Machine-learning estimates for possibly hypothetical materials (not calculations).

Within ML-r²SCAN, Cd3 Mg1 S4 (100) [P-43m] is found to have an isotropic surface stress f (tensile positive) of -0.2 N/m.